Properties predicted by machine learning for materials that may not exist (not calculations).

Q: What does an ML model of a learned potential give for amorphous As32Ge16Al11S41?
A: The density ρ is 3.41 g/cc.

Task: estimate the ML model of a learned potential result for a-AsTeSe (atomic ratio As:Te:Se = 38:47:15).
Answer: density ρ 5.15 g/cc

Task: estimate the ML model of a learned potential result for a-Mg<sub>29.8</sub>Si<sub>8.8</sub>Al<sub>3.1</sub>Ti<sub>2.2</sub>O<sub>56.2</sub>.
Answer: density ρ 2.90 g/cc

Task: estimate the ML model of a learned potential result for amorphous Si66Sc31Y3 oxide.
Answer: density ρ 2.68 g/cc

Q: What does an ML model of a learned potential give for amorphous Ge14As23Se63?
A: The density ρ is 4.07 g/cc.

Q: What does an ML model of a learned potential give for a-Sc<sub>13.5</sub>Si<sub>13.1</sub>La<sub>10.8</sub>O<sub>62.6</sub>?
A: The density ρ is 4.24 g/cc.

Task: estimate the ML model of a learned potential result for amorphous As64Y25Sc11 oxynitride with 5% N.
Answer: density ρ 4.19 g/cc

Task: estimate the ML model of a learned potential result for a-SbSe (atomic ratio Sb:Se = 32:68).
Answer: density ρ 5.15 g/cc

Q: What does an ML model of a learned potential give for a-SbSeS (atomic ratio Sb:Se:S = 7:19:74)?
A: The density ρ is 2.73 g/cc.

Task: estimate the ML model of a learned potential result for amorphous Mg41La35Si24 oxide.
Answer: density ρ 4.41 g/cc

Task: estimate the ML model of a learned potential result for a-Si<sub>21.5</sub>Sr<sub>12.6</sub>Ta<sub>3</sub>O<sub>63</sub>.
Answer: density ρ 3.59 g/cc

Q: What does an ML model of a learned potential give for a-Y<sub>20.3</sub>Si<sub>11.7</sub>Sr<sub>7</sub>O<sub>60.9</sub>?
A: The density ρ is 4.33 g/cc.

Task: estimate the ML model of a learned potential result for a-Al<sub>33.5</sub>Si<sub>5.4</sub>O<sub>61.1</sub>.
Answer: density ρ 2.85 g/cc

Task: estimate the ML model of a learned potential result for amorphous Ga34As22Se44.
Answer: density ρ 4.56 g/cc

Task: estimate the ML model of a learned potential result for a-AsSbSe (atomic ratio As:Sb:Se = 49:5:46).
Answer: density ρ 4.41 g/cc

Task: estimate the ML model of a learned potential result for a-Ti–Sc–Y–O–N (21.2 at.% Ti, 13.1 at.% Sc, 4.2 at.% Y, 48 at.% O and 13.5 at.% N).
Answer: density ρ 4.40 g/cc

Task: estimate the ML model of a learned potential result for amorphous Si85Sc15 oxide.
Answer: density ρ 2.33 g/cc

Task: estimate the ML model of a learned potential result for amorphous Si76Al14Mg10 oxide.
Answer: density ρ 2.29 g/cc

Task: estimate the ML model of a learned potential result for a-Ti<sub>22.7</sub>Ta<sub>5.8</sub>Si<sub>3.9</sub>O<sub>67.6</sub>.
Answer: density ρ 4.60 g/cc

Q: What does an ML model of a learned potential give for amorphous Si50Y45Ti5 oxide?
A: The density ρ is 3.71 g/cc.

Q: What does an ML model of a learned potential give for a-Ga<sub>26.4</sub>Al<sub>13.6</sub>O<sub>60</sub>?
A: The density ρ is 3.88 g/cc.

Q: What does an ML model of a learned potential give for a-La<sub>21.5</sub>Si<sub>7.7</sub>Al<sub>4.6</sub>Y<sub>4.6</sub>O<sub>61.5</sub>?
A: The density ρ is 5.15 g/cc.

Q: What does an ML model of a learned potential give for a-AsTeSe (atomic ratio As:Te:Se = 62:20:18)?
A: The density ρ is 4.78 g/cc.

Task: estimate the ML model of a learned potential result for a-La–Si–O–N (31.4 at.% La, 10.5 at.% Si, 38.4 at.% O and 19.8 at.% N).
Answer: density ρ 5.57 g/cc

Q: What does an ML model of a learned potential give for a-GeSiSe (atomic ratio Ge:Si:Se = 27:15:58)?
A: The density ρ is 3.97 g/cc.

Q: What does an ML model of a learned potential give for a-Al–Si–O–N (18.8 at.% Al, 18.8 at.% Si, 56.2 at.% O and 6.2 at.% N)?
A: The density ρ is 2.61 g/cc.

Task: estimate the ML model of a learned potential result for a-Si<sub>28.7</sub>Ca<sub>4.5</sub>Ta<sub>1.4</sub>O<sub>65.4</sub>.
Answer: density ρ 2.56 g/cc

Task: estimate the ML model of a learned potential result for amorphous Mg59Si41 oxynitride with 18% N.
Answer: density ρ 2.79 g/cc

Task: estimate the ML model of a learned potential result for amorphous Al43Mg42Si15 oxide.
Answer: density ρ 2.79 g/cc

Task: estimate the ML model of a learned potential result for a-GeSbTe (atomic ratio Ge:Sb:Te = 21:14:65).
Answer: density ρ 5.63 g/cc

Task: estimate the ML model of a learned potential result for amorphous S80Sr14Y6 oxide.
Answer: density ρ 3.18 g/cc

Task: estimate the ML model of a learned potential result for amorphous As27Ge23Ga16Te34.
Answer: density ρ 5.12 g/cc